Approximate values from a learned model for real and hypothetical materials (not calculations):

ML-DFT-HSE06 gives RbDyMo2O8 [P21/c] a high-frequency dielectric constant of 3.24. ML-DFT-r2SCAN gives ErAu2 on ZnO(0001) an interface energy E_int of -2.16 J/m^2. ML-DFT-r2SCAN predicts that K6Ag6BrF23 [No. 42] has an E_f of -1.89 eV/atom. ML-DFT-r2SCAN predicts that Rb4(SeS)(CO3) [No. 156] has an E_f of -1.57 eV/atom. ML-HSE06 with spin–orbit coupling gives Cd0.9375Mg0.0625S0.5Se0.5/Hg0.25Mg0.75S0.625Te0.375, (001) orientation, at the in-plane lattice constant of MgSe0.8125Te0.1875 (remark: this method failed a lab check) a VBO (Cd0.9375Mg0.0625S0.5Se0.5 relative to Hg0.25Mg0.75S0.625Te0.375) of -0.38 eV. ML-DFT-r2SCAN predicts that Sc15Ge2As4 [No. 12] has a ħω_p of 1.35 eV. ML-r2SCAN on a learned potential's paths gives Si diffusing interstitially in ordered LiInSi0.5Ge0.5S3 [No. 2] (ion charge: 3, path: the easiest) an activation energy for migration of 0.74 eV. ML-DFT-r2SCAN gives Ca5Co3 [No. 140] a ħω_p of 1.80 eV. ML-DFT-r2SCAN gives the (102) surface of Sc2CoIr [P4/mmm] a work function of 4.00 eV. ML-r2SCAN+rVV10 predicts that B2 TiTc (100) covered by cubic V3Sn (100), lattice match 4 (remark: this method failed a lab check) has a W_sep of 5.23 J/m^2. ML-r2SCAN+rVV10 predicts that LiNO3(102) surface [No. 62] has a surface energy per unit area of 0.30 J/m^2. ML-r2SCAN+rVV10 gives trigonal CaI2 (0001) covered by tetragonal AgGaSe2 (110) (remark: this method failed a lab check) a W_sep of 0.16 J/m^2.